Estimated by a model fitted to DFT

ML-predicted r2SCAN run on C, mobile interstitial Br in the 0 charge state, diamond-cubic finished: rate-limiting migration barrier = 4.86 eV
surrogate r2SCAN meta-GGA run on rutile TiO2, interstitial vanadium diffusion, +2 charge state finished: migration barrier = 1.46 eV
ML-HSE06 run on BAs, Sb interstitial, q = -1, zinc-blende finished: migration energy = 1.68 eV
estimated HSE06 run on Cu2O (space group Pn-3m), S migration by the interstitial mechanism, cuprite, charge +2 finished: activation energy for migration = 0.89 eV
estimated HSE06 run on tetragonal ZrO2, In_Zr bound to a nearest-neighbour Zr vacancy with charge -5 finished: diffusion barrier = 2.77 eV
ML-estimated r2SCAN run on 4H-SiC, Mo_Si-V_Si pair carrying total charge +3 finished: diffusion barrier = 4.95 eV
ML-r2SCAN run on zinc-blende CdTe, interstitial He carrying total charge 0 finished: migration energy = 0.55 eV
ML-HSE06 run on BeO, Na(Be) diffusing via V(Be), q = -3, wurtzite finished: long-range migration barrier = 2.34 eV
ML-HSE06 run on Ga2O3, +2 state of diffusing Hf interstitials, β-phase finished: migration barrier = 1.85 eV
ML-estimated r2SCAN run on LaAlO3 (space group R-3c), interstitial Sb diffusion, rhombohedral, charge +3 finished: rate-limiting migration barrier = 1.82 eV
ML-HSE06 run on germanium, Nb(Ge) diffusing via V(Ge) in the -2 charge state finished: hopping barrier for long-range diffusion = 1.51 eV
ML-predicted r2SCAN run on fluorite-type CoSi2, Mn_Si-V_Si pair finished: migration barrier = 1.87 eV